Task: estimate the ML-HSE result for Rb$_2$Bi$_2$PdW$_2$O$_{12}$ [P2$_1$].
Answer: estimated band gap 2.55 eV

Task: estimate the ML-HSE result for Ag$_3$GaSiO$_5$ [P$\bar{1}$].
Answer: estimated band gap 1.82 eV

Task: estimate the ML-HSE result for Ac$_2$Si$_2$P$_5$H [P2$_1$].
Answer: estimated band gap 1.16 eV

Q: What does ML-HSE06+D3 give for Cd$_2$As$_2$S$_4$BrCl [Cc]?
A: The estimated band gap is 2.91 eV.

Task: estimate the ML-HSE result for CsBe$_2$AlF$_8$ [P31m].
Answer: estimated band gap 9.77 eV

Task: estimate the ML-G0W0 with spin-orbit coupling result for Li$_2$Sr$_2$Se$_3$ [C2/c].
Answer: estimated band gap 4.21 eV

Task: estimate the ML-HSE result for Ag$_7$CuI$_8$ [F$\bar{4}$3m].
Answer: estimated band gap 2.32 eV

Task: estimate the ML-HSE result for Ti2P5O16 [Cm].
Answer: estimated band gap 1.35 eV

Task: estimate the ML-GW (G0W0 from r2SCAN) result for TiTaSbO6 [P-1].
Answer: estimated band gap 4.19 eV

Q: What does ML-HSE give for Na4CuPtTe4 [Pmc21]?
A: The estimated band gap is 0.00 eV.

Task: estimate the ML-HSE result for Bi$_3$Br$_4$Cl$_2$F$_3$ [P2$_1$].
Answer: estimated band gap 3.81 eV

Task: estimate the ML-HSE result for BaThBr$_6$ [C2/m].
Answer: estimated band gap 4.56 eV